Surrogate-model predictions

monoclinic Ga2O3, complex of selenium substituting for oxygen and a hydrogen interstitial / ML-predicted HSE06 / binding energy (positive if they attract) (Se_O(0) + H_i(+1) → Se_O–H_i(+1)): 0.04 eV
wurtzite zinc(II) oxide (space group P63mc, hexagonal), Sn replacing Zn paired with vanadium in an interstitial position / ML-HSE06 hybrid DFT / binding energy of the complex (Sn_Zn^+2 + vanadium_i^+3 ⇌ (Sn_Zn-vanadium_i)^+5, positive means attraction): -2.27 eV
diamond cubic Si, Ag occupying one Si site in the first coordination shell of substitutional Ag on the Si site / ML-HSE06 (remark: shallow levels aren't counted) / -1/-2 ionization level above the VBM: 1.05 eV
zircon-type HfSiO4, Zr_Hf-V_Si pair / ML-HSE06 / binding energy with the Fermi level at the valence band's top: -0.08 eV
polar orthorhombic HfO2, K_i-Ni_i pair / ML-HSE06 / complex binding energy for total charge +1: 0.19 eV
germanium, Te_Ge substitution paired with interstitial F / estimated HSE06 / binding energy in the neutral charge state: 1.54 eV
4H-SiC, Ge-on-Si substitution in the first coordination shell of the Li interstitial / surrogate HSE06 / binding energy with pair and constituents neutral: 0.12 eV
h-BN, vacant B site beside a N atom occupying a B site / ML-estimated HSE06 (remark: shallow levels aren't counted) / -1/-2 ionization level above the VBM: 4.16 eV
argutite (GeO2), complex of one Hf atom in place of a host Ge atom and Mn occupying one Ge site at nearest-neighbour separation / ML-estimated HSE06 / binding energy (positive if they attract) (between neutral defects): 0.2 eV
wurtzite GaN, nearest-neighbor pair of oxygen on the nitrogen site and niobium at a gallium site / surrogate HSE06 / pair binding energy for a Fermi level at the conduction band's bottom: 0.29 eV
Y3Al5O12 (space group Ia-3d), migration of interstitial Pd, garnet, charge +2 / ML-predicted r2SCAN / long-range migration barrier: 0.94 eV
diamond (C), single F interstitial in the first coordination shell of interstitial F / ML-estimated HSE06 / charge-neutral pair binding energy: 0.4 eV
crystalline InGaZnO4, with Ga and Zn ordered in rows, 1NN complex of the Na interstitial with P at a site normally held by In / ML-predicted HSE06 / binding energy (positive if they attract) (P_In(+2) + Na_i(+1) → P_In–Na_i(+3)): -0.31 eV
Ag, Ca_Ag-V_Ag pair, fcc / ML-estimated r2SCAN / diffusion barrier: 0.75 eV
β-Si3N4, Zr occupying one Si site and Li at an interstitial site on neighbouring sites / ML-predicted HSE06 (remark: shallow levels aren't counted) / transition level above valence band (-1/-2): 5.5 eV
bixbyite In2O3, first-neighbour pair formed by Zn at a site normally held by In and a vacancy on the O sublattice / surrogate HSE06 (remark: shallow levels aren't counted) / +2/+1 level, VBM-referenced: 0.22 eV
zinc-blende ZnS, Cu-on-Zn substitution directly beside Te at a site normally held by S / estimated HSE06 / complex binding energy with E_F at the conduction band's bottom: 0.29 eV
bixbyite Sc2O3, Ga_O-Ti_Sc pair / ML-HSE06 / energy lowering upon pairing, Ga_O(+5) + Ti_Sc(+1) → Ga_O–Ti_Sc(+6): -0.67 eV
HfZrO4 (space group Pc), As on O's site next to interstitial Cu, an ordered alloy / ML-HSE06 / complex binding energy for total charge +5: -0.46 eV
cubic Y2O3 (space group Ia-3), Cu interstitial directly beside one Si atom in place of a host Y atom / ML-estimated HSE06 / binding energy of the complex formed via Si_Y(+1) + Cu_i(+2) → Si_Y–Cu_i(+3): 0.59 eV
sapphire (Al2O3), nearest-neighbor pair of an extra, interstitial N atom and Cd substituting for Al / ML-estimated HSE06 / binding energy (positive if they attract) (Fermi level at the valence band's top): 0.3 eV
ZrO2 (space group P42/nmc), Ru atom at an interstitial site with charge +1, tetragonal / ML-estimated r2SCAN / diffusion barrier: 2.24 eV
α-quartz SiO2, B substituting for Si as a nearest neighbour of an extra Cu atom between lattice sites / ML-HSE06 (remark: shallow levels aren't counted) / charge transition level (+1/0) below the conduction band minimum: 5.04 eV
sinoite (Si2N2O), B_Si-Fe_Si complex / estimated HSE06 (remark: shallow levels aren't counted) / -1/-2 level relative to the VBM: 2.09 eV
zinc-blende GaAs, 1NN complex of the Nb-on-Ga substitution with interstitial Cu / ML-estimated HSE06 / binding energy of the pair in charge state -1: 0.51 eV
SnO (space group P4/nmm), S migration by the interstitial mechanism, tetragonal, charge +2 / surrogate r2SCAN / migration barrier: 1.13 eV
zinc-blende ZnSe, P on Se's site next to interstitial Na / ML-estimated HSE06 / neutral-state association energy: 2.81 eV
CaF2 (space group Fm-3m), Zr-on-Ca substitution and the Sn_Ca substitutional defect side by side / ML-HSE06 (remark: shallow levels aren't counted) / E_C − ε(+2/+1): 2.89 eV
tetragonal SrTiO3 (space group I4/mcm), complex of Hf in place of one Ti atom and W at a Ti site / ML-estimated HSE06 (remark: shallow levels aren't counted) / ε(+1/0) above the valence band maximum: 3.28 eV
zinc-blende InP, Cd_In-Zr_In complex / surrogate HSE06 / neutral complex dissociation energy: 1.67 eV
Au, interstitial F, fcc / ML-estimated r2SCAN / activation energy for migration: 0.34 eV
rock-salt MgO, Na_Mg-C_i pair / surrogate HSE06 (remark: shallow levels aren't counted) / 0/-1 charge-state transition energy above the VBM: 3.86 eV